Approximate values from a learned model

Ga5C3P in P63/mmc, C and P on each other's sites, charge: 0 by ML-DFT-r2SCAN -> formation energy of a close antisite pair 1.9 eV